However they are worded, all statements below give machine-learned estimates of the named method's results, not calculations or measurements. Some random noise has been added.

We report the surrogate HSE06 trapping energy (energy released when the neutral cluster binds one more neutral interstitial) for a complex of one vacancy and four Ga on adjoining lattice sites in α-germanium after capturing the Mn interstitial as 2.0 eV.
Surrogate HSE06 | the Sc-Pt pair (ScSi–PtSi) in zinc-blende Si<sub>0.5</sub>Ge<sub>0.5</sub> (#216, an ordered alloy) | E<sub>b</sub> (energy released on pairing) for neutral pair from neutral constituents | 0.5 eV
For the (H_i + Se_Ge) complex in germanium, the complex binding energy for neutral defects (positive means attraction) expected from surrogate HSE06 is 1.4 eV.
Turning to the defect in diamond cubic silicon made by adding an extra Na atom between lattice sites to a dopant-vacancy complex of composition Bi3V, the surrogate HSE06 sequential binding energy (energy with which the preformed neutral cluster holds one further neutral interstitial) amounts to about 1.11 eV.
For a vacancy decorated with one N on adjacent substitutional sites in silicon-I after capturing one F atom in an interstitial position, surrogate HSE06 gives the interstitial binding energy (relative to the existing neutral cluster and a distant neutral interstitial, positive if bound) as about 3.0 eV.
Q: What is the surrogate HSE06 binding energy (positive if they attract) (between neutral defects) for a N–F defect pair (N_i–F_Si) in zinc-blende SiGe (modeled as an ordered alloy)? A: 2.3 eV.
We report the surrogate HSE06 association energy for neutral defects (> 0 is attractive) for Sr on Si's site next to interstitial Mo in diamond cubic Si (Fd-3m) as 2.9 eV.
Note that the surrogate HSE06 pair binding energy (energy released on pairing) for neutral defects for Zr_Si–Ni_Si in zincblende SiGe (No. 216, an ordered alloy) is 0.81 eV.
If you need the complex binding energy for neutral defects (isolated defects minus complex) for the V_Si–Hf_Si center in zincblende SiGe (F-43m, an ordered alloy), surrogate HSE06 gives about 3.0 eV.
Going by surrogate HSE06, the pairing energy (positive if bound) for neutral pair from neutral constituents for the N–H complex (N_i–H_Ge) in Ge should be about 2.42 eV.
